Rough figures, taken from calculations and perturbed at random

alpha-Al2O3, complex of a germanium atom occupying an aluminum site and a germanium atom occupying an aluminum site by approximate HSE06 => transition level for +2/0 relative to the VBM 5.33 eV
GeO2, Ga interstitial carrying total charge +3, α-quartz by approximate r2SCAN => rate-limiting migration barrier (along [0 0 1]) 0.87 eV
zinc telluride (ZnTe) in F-43m, no. 216, interstitial vanadium diffusion, zinc-blende, q = 0, unpaired electrons: 3 by approximate r²SCAN (remark: The search reached its limit of time before it had tried every likely hop, so a lower path is likelier than usual; In r2SCAN, at the highest saddle, a mostly filled level lies 0.31 eV above the host's conduction edge, so with that method's gap the defect may not hold this charge there; If the spin changes on the way, to 5 unpaired electrons, the barrier in r2SCAN could be as low as 0.73 eV; If the spin changes on the way, to 5 unpaired electrons, the barrier in HSE06 could be as low as 0.82 eV) => 3D migration barrier 0.24 eV
silicon, nearest-neighbour configuration of one Au atom in place of a host Si atom and the Sb-on-Si substitution by approximate HSE06 => position of the 0/-1 level above the VBM 1.52 eV
monoclinic HfO2 in P21/c, extra F atom between lattice sites as a nearest neighbour of one Ba atom in place of a host Hf atom by approximate HSE06 (remark: Ba_Hf–F_i can rearrange into a lower defect; the host may rearrange around Ba_Hf(0); F_i can rearrange into a lower defect) => binding energy (positive if they attract) (Ba_Hf(0) + F_i(-1) → Ba_Hf–F_i(-1)) 2.03 eV
B1 MgO, Al_Mg-Ti_Mg complex by approximate HSE06 => transition level above valence band (+1/0) 6.26 eV
rhombohedral LaAlO3, N_O-Si_Al complex by approximate HSE06 => thermodynamic +1/0 level above the valence band 1.53 eV
ZrO2 in P21/c, interstitial Pt diffusion, monoclinic, charge 0 by approximate HSE06 (remark: The lowest form's or the saddle's largest moves, in the smaller cell and then in HSE06, add up to over 0.8 Å, so HSE06's value is less sure) => migration barrier (within the (1 0 0) plane) 2.25 eV
C-type Sc2O3, Si-on-Sc substitution adjacent to N substituting for O by approximate HSE06 (remark: N_O–Si_Sc(+6) may not be converged; the host may rearrange around N_O–Si_Sc(+6)) => binding energy of the complex formed via N_O(+4) + Si_Sc(+1) + h⁺ → N_O–Si_Sc(+6) 1.52 eV
α-quartz SiO2, Ge at a site normally held by Si directly beside Sn at a site normally held by Si by approximate HSE06 => E_B (neutral) 0.28 eV
beta-Si3N4, C at a N site paired with Si substituting for N by approximate HSE06 => energy gain upon C_N(-1) + Si_N(-1) → C_N–Si_N(-2) -0.27 eV
InGaZnO4 in P2/m, Sn_Ga-V_In pair, an ordered alloy by approximate HSE06 (remark: the host may rearrange around Sn_Ga–v_In(+1); Sn_Ga–v_In can rearrange into a lower defect; the host may rearrange around v_In(0)) => binding energy (positive if they attract) (Sn_Ga(+1) + v_In(0) → Sn_Ga–v_In(+1)) 0.01 eV
cubic GaAs, substitutional C on the As site as a nearest neighbour of one Ga atom in place of a host As atom by approximate HSE06 => binding energy (Fermi level at the valence band's top) 0.47 eV
diamond, B_C substitutional defect as a nearest neighbour of a single N atom replacing C by approximate HSE06 => Fermi-level-dependent binding energy at the conduction band's bottom 0.53 eV
HfZrO4 in Pc, nearest-neighbor pair of Ti at a Hf site and a Sr atom occupying a Hf site, an ordered alloy by approximate HSE06 => binding energy (positive if they attract) (Sr_Hf(-2) + Ti_Hf(-1) → Sr_Hf–Ti_Hf(-3)) -0.55 eV
rutile SnO2, F in place of one O atom paired with substitutional N on the O sublattice by approximate HSE06 (remark: F_O–N_O(+5) may not be converged; the host may rearrange around F_O–N_O(+5); N_O(+4) may not be converged; the host may rearrange around N_O(+4)) => energy released by the reaction F_O(+1) + N_O(+4) → F_O–N_O(+5) -0.81 eV